Neural-network predictions for possibly hypothetical materials.

Calculations on the AlSb/In0.25Ga0.75As0.3125Sb0.6875 heterojunction, coherently strained to (110)-oriented AlAs0.25Sb0.75 with ML-HSE06 with spin–orbit coupling yield a predicted second layer's gap of 0.34 eV.
With ML-HSE06 with spin–orbit coupling, we obtain for the Al0.1875Ga0.8125As0.625P0.375/Al0.5Ga0.5As0.8125P0.1875 heterojunction, coherently strained to (110)-oriented Al0.5625Ga0.4375As a predicted second layer's gap of 1.9 eV.
Calculations on the In0.125Al0.75Ga0.125N/InGaN (25% In) heterojunction, coherently strained to (0001)-oriented AlN with ML-HSE06 with spin–orbit coupling yield a predicted second layer's gap of 2.2 eV.
Calculations on In0.25Ga0.75As0.1875Sb0.8125/InP on InP(001) with ML-HSE06 with spin–orbit coupling yield a predicted second layer's gap of 1.4 eV.
Calculations on the InAlP (56.25% In)/GaPSb (43.75% Sb) heterojunction, coherently strained to (110)-oriented InAs with ML-HSE06 with spin–orbit coupling yield a predicted second layer's gap of 0.41 eV.
With ML-HSE06 with spin–orbit coupling, we obtain for the AlPSb (68.75% Sb)/In0.375Al0.5625Ga0.0625As0.75P0.25 heterojunction, coherently strained to (001)-oriented InP a predicted second layer's gap of 1.6 eV.
Calculations on In0.0625Al0.9375As/InP on GaAs0.875Sb0.125(001) with ML-HSE06 with spin–orbit coupling yield a predicted second layer's gap of 1.4 eV.
With ML-HSE06 with spin–orbit coupling, we obtain for the Al0.9375Ga0.0625P0.75Sb0.25/AlGaAs (43.75% Al) heterojunction, coherently strained to (001)-oriented GaAs a predicted second layer's gap of 1.9 eV.
With ML-HSE06 with spin–orbit coupling, we obtain for In0.125Al0.8125Ga0.0625N/GaN on In0.25Ga0.75N(10−10) a predicted second layer's gap of 2.6 eV.
With ML-HSE06 with spin–orbit coupling, we obtain for the MgSeTe (62.5% Te)/In0.75Al0.25As0.9375Sb0.0625 heterojunction, coherently strained to (001)-oriented ZnTe a predicted second layer's gap of 0.6 eV.
With ML-HSE06 with spin–orbit coupling, we obtain for the Al0.875Ga0.125As0.9375P0.0625/GaAsP (75% P) heterojunction, coherently strained to (001)-oriented GaAs a predicted second layer's gap of 1.6 eV.
Calculations on the ZnCdSe (43.75% Zn)/CdSTe (6.25% Te) heterojunction, coherently strained to (001)-oriented InP with ML-HSE06 with spin–orbit coupling yield a predicted second layer's gap of 1.8 eV.
With ML-HSE06 with spin–orbit coupling, we obtain for Al0.5Ga0.5Sb/ZnSe0.375Te0.625 on ZnTe(001) a predicted second layer's gap of 1.7 eV.
Calculations on the In0.9375Ga0.0625As0.6875P0.3125/InAsP (18.75% P) heterojunction, coherently strained to (001)-oriented InAs with ML-HSE06 with spin–orbit coupling yield a predicted second layer's gap of 0.44 eV.
Calculations on In0.1875Al0.8125Sb/In0.75Al0.25As on InAs(110) with ML-HSE06 with spin–orbit coupling yield a predicted second layer's gap of 0.63 eV.
With ML-HSE06 with spin–orbit coupling, we obtain for the InAlAs (50% In)/CdTe heterojunction, coherently strained to (001)-oriented Cd0.4375Mg0.5625Te a predicted second layer's gap of 1.2 eV.
With ML-HSE06 with spin–orbit coupling, we obtain for the AlAsSb (12.5% Sb)/In0.3125Ga0.6875As0.875P0.125 heterojunction, coherently strained to (001)-oriented InP a predicted second layer's gap of 0.7 eV.
With ML-HSE06 with spin–orbit coupling, we obtain for the AlGaN (18.75% Al)/In0.0625Al0.4375Ga0.5N heterojunction, coherently strained to (0001)-oriented GaN a predicted second layer's gap of 3.8 eV.
With ML-HSE06 with spin–orbit coupling, we obtain for AlSb/In0.25Al0.75Sb on InAs(001) a predicted second layer's gap of 1.2 eV.
With ML-HSE06 with spin–orbit coupling, we obtain for the In0.4375Al0.375Ga0.1875As0.375Sb0.625/In0.0625Al0.9375As0.3125Sb0.6875 heterojunction, coherently strained to (001)-oriented GaSb a predicted second layer's gap of 1.4 eV.
Calculations on In0.5Ga0.5P/In0.5Al0.5As on InP(001) with ML-HSE06 with spin–orbit coupling yield a predicted second layer's gap of 1.4 eV.
With ML-HSE06 with spin–orbit coupling, we obtain for the In0.8125Ga0.1875As0.1875P0.8125/In0.1875Al0.8125As0.4375P0.5625 heterojunction, coherently strained to (110)-oriented InP a predicted second layer's gap of 1.7 eV.
Calculations on MgS0.8125Te0.1875/GaP0.6875Sb0.3125 on GaAs(001) with ML-HSE06 with spin–orbit coupling yield a predicted second layer's gap of 1.5 eV.
With ML-HSE06 with spin–orbit coupling, we obtain for the GaAsSb (50% Sb)/In0.75Al0.125Ga0.125As0.875P0.125 heterojunction, coherently strained to (001)-oriented GaAs a predicted second layer's gap of 0.8 eV.